Estimated by a model fitted to DFT

When the Ag_Ga-In_Ga pair in monoclinic Ga2O3 is calculated with surrogate HSE06 (remark: shallow levels aren't counted), the thermodynamic charge transition level (+1/0) from the valence band is 0.63 eV. When interstitial Fe next to interstitial Mn in c-Si is calculated with ML-predicted HSE06, the binding energy (positive if they attract) (Fe_i(0) + Mn_i(0) → Fe_i–Mn_i(0)) is 0.57 eV. When a single Si atom replacing Ge as a nearest neighbour of substitutional Be on the Ge site in germanium is calculated with surrogate HSE06, the complex binding energy with E_F at the conduction band's bottom is -0.11 eV. When C replacing a P atom paired with a Cu interstitial in zinc-blende InP is calculated with ML-predicted HSE06, the fixed-charge binding energy (q = 0) is 0.58 eV. We ran ML-predicted HSE06 on the nearest-neighbour pair of a single Cu interstitial and P on the Si sublattice in α-quartz SiO2 and found that its binding energy (positive if they attract) (P_Si(-1) + Cu_i(-1) → P_Si–Cu_i(-2)) is 0.47 eV. When substitutional Be on the Al site directly beside Cd on the Al sublattice in wurtzite AlN is calculated with ML-HSE06 (remark: shallow levels aren't counted), the -1/-2 level, VBM-referenced is 1.78 eV. When a complex of Al at a C site and Cr on the C site in 4H-SiC [P63mc] is calculated with ML-predicted HSE06 (remark: shallow levels aren't counted), the +2/+1 thermodynamic level (from VBM) is 0.62 eV. When one P atom in place of a host Cu atom immediately neighbouring a vacancy on the Cu sublattice in cuprite Cu2O is calculated with ML-predicted HSE06, the E_B (neutral) is 1.68 eV. We ran estimated HSE06 on Te in interstitial configuration in charge state -2 in ZrO2 (monoclinic) and found that its migration barrier is 1.89 eV. When a fluorine atom at an interstitial site beside substitutional beryllium on the lanthanum sublattice in A-type La2O3 is calculated with ML-predicted HSE06, the binding energy when E_F lies at the conduction band's bottom is 0.08 eV. When Pd in interstitial configuration carrying total charge +1 in GaN (wurtzite) is calculated with ML-r2SCAN, the hopping barrier for long-range diffusion is 0.6 eV. We ran estimated HSE06 on a nearest-neighbor pair of a Ni atom at an interstitial site and B at an Al site in corundum (Al2O3) (remark: shallow levels aren't counted) and found that its +3/+2 charge-state transition energy above the VBM is 0.68 eV. When a Br atom occupying an O lattice site adjacent to vanadium at an interstitial site in cubic In2O3 is calculated with ML-estimated HSE06, the pairing energy (Br_O• + vanadium_i• → (Br_O–vanadium_i)••, energy released on pairing) is -0.28 eV. We ran ML-estimated HSE06 on the Bi_Ge-P_Ge pair in zinc-blende SiGe (an ordered alloy) and found that its binding energy with pair and constituents neutral is 0.19 eV. When Cd at a W site paired with Mo replacing a W atom in bulk 2H-WSe2 is calculated with ML-predicted HSE06 (remark: shallow levels aren't counted), the transition level below conduction band (-1/-2) is 0.69 eV. We ran ML-predicted HSE06 on the Ge_Si substitutional defect paired with substitutional Ti on the Hf site at nearest-neighbour distance in HfSiO4 [I41/amd] and found that its energy gain upon Ge_Si(-2) + Ti_Hf(-2) → Ge_Si–Ti_Hf(-4) is -0.99 eV. When a nearest-neighbor pair of interstitial Li and a Nb_Al substitution in rhombohedral LaAlO3 [R-3c] is calculated with ML-estimated HSE06, the charge-conserving binding energy for Nb_Al(+2) + Li_i(+1) → Nb_Al–Li_i(+3) is -0.15 eV. We ran ML-HSE06 on the B_C-La_C pair in C [Fd-3m] (remark: shallow levels aren't counted) and found that its transition level above valence band (0/-1) is 3.38 eV. We ran ML-predicted HSE06 on a V_Ca vacancy beside Te replacing a F atom in fluorite CaF2 (remark: shallow levels aren't counted) and found that its +1/0 level below the conduction band minimum is 6.38 eV. When the nearest-neighbour pair of an interstitial Cu atom and substitutional Sc on the B site in bulk hexagonal BN is calculated with surrogate HSE06, the binding energy of the +2 complex is 1.02 eV. When In on Si's site next to a vacancy of N in β-Si3N4 is calculated with ML-estimated HSE06 (remark: shallow levels aren't counted), the ε(+2/0) above the valence band maximum is 0.98 eV. We ran ML-predicted HSE06 on interstitial nickel beside a beryllium interstitial in rutile SnO2 (remark: shallow levels aren't counted) and found that its +3/+2 charge-state transition energy above the VBM is 1.59 eV. When Se on O's site next to interstitial H in crystalline InGaZnO4, with Ga and Zn ordered in rows is calculated with ML-estimated HSE06 (remark: shallow levels aren't counted), the transition level above valence band (+3/+1) is 0.54 eV. When the As_Hf-Ti_Hf pair in monoclinic HfO2 [P21/c] is calculated with surrogate HSE06, the binding energy in the neutral charge state is 0.24 eV.